Surrogate-model predictions

With estimated HSE06, we obtain for Ti occupying one Mo site with Nb substituting for Mo as its nearest neighbour in bulk 2H-MoS2 (remark: shallow levels aren't counted) a ε(-1/-2) referenced to the valence band edge of 0.61 eV. Calculations on C on Si's site next to Nb on Si's site in beta-Si3N4 in P63/m with surrogate HSE06 (remark: shallow levels aren't counted) yield a -4/-5 thermodynamic level (from VBM) of 5.76 eV. With ML-estimated HSE06, we obtain for a single O interstitial in the first coordination shell of W substituting for Ga in β-Ga2O3 (remark: shallow levels aren't counted) a thermodynamic charge transition level (+3/+1) from the valence band of 1.48 eV. With ML-HSE06, we obtain for one O atom in an interstitial position adjacent to the Cl_Si substitutional defect in 4H-SiC (remark: shallow levels aren't counted) an energy of the +3/+1 transition above the valence band top of 0.14 eV. Calculations on the Na_Zr-Ta_Zr pair in baddeleyite (ZrO2) with surrogate HSE06 (remark: shallow levels aren't counted) yield a (-2/-3) level measured from the valence band maximum of 5.17 eV. Calculations on a lithium atom occupying a cerium site paired with niobium replacing a cerium atom in cubic CeO2 with surrogate HSE06 (remark: shallow levels aren't counted) yield a transition level above valence band (+2/+1) of 0.77 eV. Calculations on the Ca_Ge substitutional defect paired with In occupying one Ge site at nearest-neighbour distance in quartz-type GeO2 with ML-HSE06 (remark: shallow levels aren't counted) yield a ε(0/-1) above the valence band maximum of 1.84 eV. With surrogate HSE06, we obtain for a complex of substitutional Ag on the La site and substitutional P on the Al site at nearest-neighbour separation in rhombohedral LaAlO3 (remark: shallow levels aren't counted) a +2/+1 thermodynamic level (from VBM) of 0.47 eV. With ML-predicted HSE06, we obtain for the W_In-V_O complex in c-In2O3 (remark: shallow levels aren't counted) a transition level for +3/+2 relative to the VBM of 2.29 eV. Calculations on Be on Sn's site next to Si on Sn's site in rutile SnO2 with ML-estimated HSE06 (remark: shallow levels aren't counted) yield a ε(+1/0) above the valence band maximum of 0.71 eV. Calculations on the Zr-on-Be substitution and an interstitial F atom on neighbouring sites in wurtzite BeO with estimated HSE06 (remark: shallow levels aren't counted) yield a transition level for +2/+1 relative to the VBM of 0.53 eV. With ML-HSE06, we obtain for Te on O's site next to a vacancy of Hf in polar orthorhombic HfO2 (remark: shallow levels aren't counted) a thermodynamic +2/0 level above the valence band of 2.15 eV. Calculations on a nearest-neighbor pair of interstitial beryllium and a molybdenum atom occupying a gallium site in wurtzite GaN in P63mc with ML-predicted HSE06 (remark: shallow levels aren't counted) yield a transition level for +4/+3 relative to the VBM of 0.66 eV. Calculations on the nearest-neighbour pair of interstitial N and the Li_Mg substitutional defect in rock-salt MgO with ML-predicted HSE06 (remark: shallow levels aren't counted) yield a +2/+1 ionization level above the VBM of 0.77 eV. Calculations on an Al_Hf substitution paired with Mn on the Hf site in hafnon, HfSiO4 with ML-HSE06 (remark: shallow levels aren't counted) yield a thermodynamic -2/-3 level above the valence band of 4.22 eV. Calculations on the Ni_Ca-Sr_Ca complex in α-CaF2 with ML-HSE06 (remark: shallow levels aren't counted) yield a location of ε(0/-1) above the valence band edge of 6.3 eV. With ML-predicted HSE06, we obtain for one C atom in an interstitial position and interstitial Cu on neighbouring sites in silicon (remark: shallow levels aren't counted) a position of the +1/0 level above the VBM of 0.45 eV. Calculations on a nearest-neighbor pair of hafnium in place of one aluminum atom and iron replacing an aluminum atom in α-Al2O3 with estimated HSE06 (remark: shallow levels aren't counted) yield a -1/-2 level, VBM-referenced of 7.43 eV. With surrogate HSE06, we obtain for one Na atom in place of a host Ga atom with N occupying one As site as its nearest neighbour in zinc-blende GaAs in F-43m (remark: shallow levels aren't counted) a position of the 0/-1 level above the VBM of 0.1 eV. With ML-estimated HSE06, we obtain for the Zr monovacancy as a nearest neighbour of W at a site normally held by Zr in HfZrO4 in Pc (an ordered alloy) (remark: shallow levels aren't counted) a transition level for +1/-2 relative to the VBM of 1.53 eV. Calculations on B on In's site next to interstitial Mn in zinc-blende InP in F-43m with ML-estimated HSE06 (remark: shallow levels aren't counted) yield a +1/0 ionization level above the VBM of 1.11 eV. Calculations on an empty Ti lattice site paired with the Cu_Ti substitutional defect at nearest-neighbour distance in anatase TiO2 with estimated HSE06 (remark: shallow levels aren't counted) yield a location of ε(0/-1) above the valence band edge of 1.04 eV. Calculations on an extra Li atom between lattice sites as a nearest neighbour of the Li_Si substitutional defect in α-quartz SiO2 with ML-HSE06 (remark: shallow levels aren't counted) yield a transition level above valence band (+1/0) of 1.13 eV. With ML-HSE06, we obtain for substitutional sulfur on the phosphorus sublattice paired with tantalum in place of one gallium atom in zinc-blende GaP in F-43m (remark: shallow levels aren't counted) a ε(+1/0) − E_V of 1.78 eV.